rhombohedral AuCrTe2 (space group R3m, no. 160) was studied in ML-DFT-r2SCAN, where its predicted bandgap equals 0.0 eV.

49.3In2O3·34.3SiO2·16.4MgO glass was studied in ML-r2SCAN+rVV10 (remark: a learned potential made the glass), where its Young's modulus (Y) equals 100 GPa.

Within ML-DFT-r2SCAN, Hf4Nb4In2Sb5As5 (space group P3m1) is found to have a plasma frequency of 2.2 eV.

Within ML-DFT-r2SCAN, tetragonal Ag2Y3Zr (space group P4/mmm, no. 123) is found to have a bulk modulus K of 65 GPa.

Within ML-DFT-r2SCAN, monoclinic Bi24Ga31ReSb8 (space group Cm, no. 8) is found to have an E_f of 0.0 eV atom⁻¹.

the (100) tetragonal FInO3Sr2 surface (space group P4/nmm, no. 129) (from the bulk band edges) was studied in ML-DFT-HSE06, where its VBM depth below vacuum equals 4.6 eV.

Within ML-r2SCAN+rVV10, amorphous Ge79Si13W8 oxide (remark: a learned potential made the glass) is found to have a Young's modulus (Y) of 44 GPa.

triclinic C21H13CdNO4 (space group P-1, no. 2) was studied in ML-DFT-r2SCAN, where its electronic dielectric constant equals 3.2.